ML estimates for materials that may not exist.

When monolayer ZrNCl on NiSi2(110) is calculated with ML-r²SCAN+rVV10, the unrelaxed work of separation W_sep is 0.28 J/m².

When Sr3ZnO4(110) (Pmn2_1) (from the bulk band edges) is calculated with ML-r²SCAN, the E_vac − E_VBM is 3.48 eV.

When the SiSn (Sn fraction 0.03125)/Si0.75Ge0.21875Sn0.03125 heterojunction on a (001) Si0.875Ge0.125 substrate is calculated with ML-HSE06 with spin–orbit coupling (remark: this method failed a lab check), the band offset CBM(Si0.75Ge0.21875Sn0.03125) − CBM(Si0.96875Sn0.03125) is 0.08 eV.

We ran ML-r²SCAN+rVV10 on neutral V_Se in Na2ZrSe3 (C2/m) (Se-rich limit) and found that its formation energy is 4.18 eV.

We ran ML-r²SCAN on Al2InSb9O3(013) (Amm2) and found that its WF is 4.70 eV.

When Sc2ZrIr2 (P-3m1) is calculated with ML-HSE, the estimated E_gap is 0.00 eV.

When RuP2(101) with a NiAs(10-10) overlayer is calculated with ML-r²SCAN+rVV10 with HSE06 band edges (remark: this method failed a lab check), the Schottky barrier to the conduction band is 0.54 eV.

When Cr3Hg3Te16Br2 (P21) is calculated with ML-r²SCAN+U, the E_form is -0.28 eV per atom.

We ran ML-r²SCAN on Hf2SnC(0001) (P6_3/mmc) and found that its surface energy is 1.91 J/m².

We ran ML-r²SCAN on melt-quenched amorphous (ZrO2)0.75(MgO)0.25 (remark: a learned potential made the glass) and found that its static k value is 21.5.

We ran ML-HSE on Nb2Ga15Ni8AgAs10 (I4/mmm) and found that its estimated E_gap is 0.00 eV.

We ran ML-r²SCAN on InHf2O4N (Cmcm) and found that its isotopically pure average lattice thermal conductivity at 300 K (r2SCAN, BTE) is 12.4 W m⁻¹ K⁻¹.

We ran ML-r²SCAN with HSE06 band edges on C_N in MoN2 (P6_3/mmc) (remark: further charges may be stable) and found that its (0/-) thermodynamic transition level above the valence band edge is 0.00 eV.

When the Cu host with Mg solute at T = 600 K is calculated with ML-r²SCAN, the intergranular segregation free energy is -0.46 eV.

We ran ML-r²SCAN+rVV10 on Sr2Sn(OH)8 (P21/c) and found that its bulk elastic modulus is 57 GPa.

We ran ML-r²SCAN+rVV10 on melt-quenched amorphous Si12Te71Se17 (at.%) (remark: a learned potential made the glass) and found that its formation energy per atom (E_form) is 0.01 eV per atom.

When ThPtGe (F-43m) is calculated with ML-HSE, the estimated E_gap is 1.03 eV.

We ran ML-r²SCAN+D4 on LaS2 (P21/c) and found that its isotopically pure average lattice thermal conductivity at 300 K (r2SCAN, BTE) is 3.01 W m⁻¹ K⁻¹.

We ran ML-r²SCAN+rVV10 on LaMgAlSi7S8 (Pnnm) and found that its isotopically pure average lattice thermal conductivity at 300 K (r2SCAN, BTE) is 3.5 W m⁻¹ K⁻¹.

When Rb2P2O4(111) (Pbam) is calculated with ML-r²SCAN, the E_vac − E_VBM is 4.45 eV.

We ran ML-r²SCAN on the (151) surface of Zr2Si3 (Fdd2) and found that its surface energy is 1.67 J/m².

We ran ML-r²SCAN on Ag3PdGaO4 (P2) (remark: without LO-TO splitting) and found that its top zone-centre optical mode is 632 1/cm.

We ran ML-r²SCAN+rVV10 on melt-quenched amorphous Nb15Te85 (at.%) (remark: a learned potential made the glass) and found that its formation energy per atom (E_form) is -0.06 eV per atom.

We ran ML-r²SCAN with HSE06's shift on melt-quenched amorphous Ge0.45B0.29Li0.26O0.586N0.586 (remark: a learned potential made the glass; this method failed a lab check) and found that its estimated Tauc bandgap Eg is 3.92 eV.

When an a-Pr0.9Sc0.1O1.5/GaN stack is calculated with ML-r²SCAN with hybrid band edges (remark: a learned potential made the glass; this method failed a lab check; 4f levels left out), the band offset CBM(Pr0.9Sc0.1O1.5) − CBM(GaN) is 1.46 eV.

We ran ML-r²SCAN on a dilute Ge solute in Ru (P63/mmc) and found that its E_sol relative to the pure solute element is 0.22 eV.

We ran ML-r²SCAN+rVV10 on Cmcm Y3Ge4(001) on P-4m2 AlInP2(001) [zincblende (100)] (remark: this method failed a lab check) and found that its work of interfacial separation is 1.58 J/m².

We ran ML-HSE on Mo on V's site in ScVO4 (I41/amd) (remark: further charges may be stable) and found that its (+/0) thermodynamic transition level above the valence band edge is 3.74 eV.

We ran an ML model of a dielectric-dependent hybrid with spin–orbit coupling on KNbO3/KTa0.5Nb0.5O3 on KNbO3(001) (remark: this method failed a lab check) and found that its band offset CBM(KTa0.5Nb0.5O3) − CBM(KNbO3) is 0.29 eV.

When YGa2/GaAs(100) is calculated with ML-r²SCAN, the interfacial energy per unit area (γ_int) is 0.20 J/m².

When Ni3Si (P42/n) is calculated with ML-r²SCAN, the bare plasma frequency ωpl is 2.52 eV.

We ran ML-r²SCAN+rVV10 with HSE06 band edges on AlSb(111)B with a PtIn2(111) overlayer, fit 3 (remark: this method failed a lab check) and found that its Schottky barrier to the conduction band is 1.17 eV.